Be2LiPH2 in P21/m, #11, gallium substituting for lithium (GaLi)
functional: ML-DD-RSH-CAM
remark: further charges may be stable
(+/0) CTL above the VBM: 2.28 eV

SnBeAg2Se4 in I-4, #82, lanthanum substituting for tin (LaSn)
functional: ML-HSE06
remark: further charges may be stable
(+/0) CTL above the VBM: 0.11 eV

ordered Sn0.2Ge0.8Se in Pnma, #62, selenium-on-germanium antisite defect (SeGe)
functional: ML-HSE06
remark: further charges may be stable
(+/0) CTL above the VBM: 0.17 eV

yttrium sesquisulfide (Y2S3) in Cc, #9, yttrium-on-sulfur antisite defect (YS)
functional: ML-r²SCAN with HSE06 band edges
remark: further charges may be stable
(+/0) CTL above the VBM: 2.36 eV

La2WO5(O2) in Pbca, O vacancy
functional: ML-DD-RSH-CAM
remark: further charges may be stable
(+/0) CTL above the VBM: 3.49 eV

YPtSb in F-43m, interstitial H
functional: ML-r²SCAN with HSE06 band edges
remark: further charges may be stable
(+/0) CTL above the VBM: 0.26 eV

Ge3N4 in Fd-3m, cubic, Au substituting for N
functional: ML-r²SCAN with HSE06 band edges
remark: further charges may be stable
(+/0) CTL above the VBM: 2.02 eV

Ag2CuNbTe4 in P-42m, Te on Cu's site
functional: ML-r²SCAN+rVV10 with HSE06 band edges
remark: further charges may be stable
(+/0) CTL above the VBM: 0.58 eV

hafnium disulphide (HfS2) in P-3m1, #164, niobium substituting for hafnium (NbHf)
functional: ML-HSE06
remark: further charges may be stable
(+/0) CTL above the VBM: 0.97 eV

scandium orthovanadate (ScVO4) in I41/amd, #141, molybdenum substituting for vanadium (Mo_V)
functional: ML-HSE06
remark: further charges may be stable
(+/0) CTL above the VBM: 3.74 eV

TmNdS3 in P21/m, #11, sulfur-on-neodymium antisite defect (SNd)
functional: ML-HSE06
remark: further charges may be stable; 4f levels left out
(+/0) CTL above the VBM: 0.68 eV

ZnCd2Se3 in Imm2, #44, thulium substituting for cadmium (TmCd)
functional: ML-DD-RSH-CAM
remark: further charges may be stable; 4f levels left out
(+/0) CTL above the VBM: 2.20 eV

VGe3O8 in R3m, #160, molybdenum substituting for vanadium (Mo_V)
functional: ML-r²SCAN with HSE06 band edges
remark: further charges may be stable
(+/0) CTL above the VBM: 2.14 eV

Cu2Al2Te3S in C2, Si on Al's site
functional: ML-HSE06
remark: further charges may be stable
(+/0) CTL above the VBM: 1.40 eV

V4Ta8Sr2BaO26 in Pbam, #55, oxygen vacancy (Vac_O)
functional: ML-HSE06
remark: further charges may be stable
(+/0) CTL above the VBM: 0.66 eV

SnSrTe2 in R-3m, #166, tellurium-on-strontium antisite defect (TeSr)
functional: ML-HSE06
remark: further charges may be stable
(+/0) CTL above the VBM: 0.27 eV

Na2CoV2O7 in P-421m, Mn on Co's site
functional: ML-DD-RSH-CAM
remark: further charges may be stable
(+/0) CTL above the VBM: 3.00 eV

ScInTe3 in Cmc21, interstitial Te
functional: ML-r²SCAN+rVV10 with HSE06 band edges
remark: further charges may be stable
(+/0) CTL above the VBM: 0.10 eV

SnZr3O8 in Cmm2, #35, nitrogen substituting for oxygen (NO)
functional: ML-DD-RSH-CAM
remark: further charges may be stable
(+/0) CTL above the VBM: 2.11 eV

sodalite-type Mg4P6N12S, aluminum substituting for magnesium (AlMg)
functional: ML-HSE06
remark: further charges may be stable
(+/0) CTL above the VBM: 5.59 eV

ordered In0.5Ga0.5P in R3m, #160, gallium vacancy (VGa)
functional: ML-HSE06
remark: further charges may be stable
(+/0) CTL above the VBM: 0.88 eV

TlSb3O9 in Cmcm, #63, antimony-on-thallium antisite defect (SbTl)
functional: ML-DD-RSH-CAM
remark: further charges may be stable
(+/0) CTL above the VBM: 3.25 eV

Hf3AlN5 in Cmcm, #63, aluminum interstitial (Al_i)
functional: ML-DD-RSH-CAM
remark: further charges may be stable
(+/0) CTL above the VBM: 1.67 eV

YSi2N3 in P-31m, #162, nitrogen vacancy (VN)
functional: ML-DD-RSH-CAM
remark: further charges may be stable
(+/0) CTL above the VBM: 2.47 eV